Within ML-r2SCAN+U, Al2NiGeO6 [R3] is found to have a hole mass of 7.4 m_e. Within ML-r²SCAN, CaSr3Sb2O9 [P2_1/c] is found to have a hole mass of 6.8 m_e. Within ML-r2SCAN+rVV10, AgAsSe3 [P2_1/c] is found to have a hole mass of 1.20 m_e. Ra2Na2PaTlS6 [P2/m] was studied in ML-r2SCAN+rVV10, where its hole mass equals 1.05 m_e. Within ML-r²SCAN, K2Na4Ge2O7 [P21] is found to have a hole mass of 15.5 m_e. MgZn4Co3SiO10 [P21/c] was studied in ML-r2SCAN+U, where its hole mass equals 6.8 m_e. PtRb2TeS [Imm2] was studied in ML-r2SCAN+rVV10, where its hole mass equals 1.06 m_e. Sb3O4Br [P2/c] was studied in ML-r²SCAN, where its hole mass equals 1.84 m_e. Within ML-r²SCAN, InAuSe2 [R-3m] is found to have a hole mass of 0.58 m_e. Tc2CuO8 [P-1] was studied in ML-r2SCAN+rVV10, where its hole mass equals 10.7 m_e. Tl3ZnCl5 [I4/mcm] was studied in ML-r2SCAN+rVV10, where its hole mass equals 1.29 m_e. Within ML-r²SCAN, Na3Nb3O6(BO3)2 [P31m] is found to have a hole mass of 5.4 m_e. La2Ba2C4O13 [C2/c] was studied in ML-r²SCAN, where its hole mass equals 4.9 m_e. Within ML-r2SCAN+rVV10, VSrCsSe4 [P2_1/m] is found to have a hole mass of 1.12 m_e. Within ML-r²SCAN, Ag3Y4F18 [C222] is found to have a hole mass of 14.8 m_e. Bi2Pb2O7 [Ima2] was studied in ML-r²SCAN, where its hole mass equals 3.4 m_e. Within ML-r²SCAN, Cd(IO3)2 [P21/c] is found to have a hole mass of 4.1 m_e. C8H6F3IO6S [P-1] was studied in ML-r2SCAN+rVV10, where its hole mass equals 8.7 m_e. Within ML-r²SCAN, Ga3ScO6 [P-42_1m] is found to have a hole mass of 3.5 m_e. Within ML-HSE06 with spin-orbit coupling where it matters, averaged at 300 K, over all directions, BiMg3Sb [I-42d] is found to have a mean hole mass in HSE06 of 0.43 mₑ. Within ML-r2SCAN+rVV10, without spin-orbit coupling, averaged at 300 K, over all directions, diphosphorus trisulfide (P2S3) [Ia-3] is found to have a mean hole mass of 3.16 mₑ. Ra2OsO6H [Cm] was studied in ML-r²SCAN, where its hole mass equals 8.8 m_e. Within ML-r²SCAN, SnB2C2 [Pnnm] is found to have a hole mass of 0.42 m_e. Within ML-r²SCAN, SbAc(PO4)2 [P-3m1] is found to have a hole mass of 2.90 m_e.